Ca$_{3}$BiN (110)/trigonal ScPO$_{4}$ (0001), coincidence cell 2 was studied in ML-r²SCAN+rVV10 (remark: this method failed a lab check), where its work of separation equals 2.19 J/m².